Surrogate-model predictions

Formula	Method	Remark	Interface separation energy [J/m^2]
cubic Pt (100) on a tetragonal Gd2BiO2 (101) substrate	ML-predicted r²SCAN+rVV10	-	2.73
R-3m MoB2(10-14) on I41md NbP(001)	ML-predicted r²SCAN+rVV10	-	3.83
cubic Ca4Al6O13 (100) on a tetragonal InGaSb2 (001) [zincblende (100)] substrate	ML-predicted r²SCAN+rVV10	-	0.77
tetragonal Mo5Si3 (100) on a cubic LiTl (100) substrate	ML-predicted r²SCAN+rVV10	-	2.08
orthorhombic SrH2 (100) on a tetragonal CaMoO4 (001) substrate	ML-predicted r²SCAN+rVV10	-	0.93
Fm-3m Pd(111) on P-62m CaAgP(10-10)	ML-predicted r²SCAN+rVV10	this method failed a lab check: work of separation	2.94
tetragonal Nb4N5 (001) on a cubic V (100) substrate	ML-predicted r²SCAN+rVV10	-	3.82
tetragonal Hf2Ge (112) on a hexagonal HfB2 (0001) substrate	ML-predicted r²SCAN+rVV10	-	4.97
Pnma Ni2Si(001) on Ibam V6Si5(010)	ML-predicted r²SCAN+rVV10	-	4.47
cubic SrTiO3 (100) on a cubic Cu3TaSe4 (100) substrate	ML-predicted r²SCAN+rVV10	-	0.98
hexagonal Hf (0001) on a cubic CsBr (110) substrate	ML-predicted r²SCAN+rVV10	this method failed a lab check: work of separation	0.59
cubic TiW (111) [bcc (111)] on a cubic YNi2 (111) substrate	ML-predicted r²SCAN+rVV10	-	3.87
tetragonal BaHCl (001) on a cubic MgO (100) substrate	ML-predicted r²SCAN+rVV10	-	0.32
hexagonal Ru (10-11) on an orthorhombic Cu2CdSiSe4 (010) substrate	ML-predicted r²SCAN+rVV10	this method failed a lab check: work of separation	2.1
orthorhombic ZrGe (110) on an orthorhombic CaSnO3 (100) substrate	ML-predicted r²SCAN+rVV10	this method failed a lab check: work of separation	2.35
cubic NdPt2 (100) on a trigonal La2O2S (01-11) substrate	ML-predicted r²SCAN+rVV10	this method failed a lab check: work of separation	1.35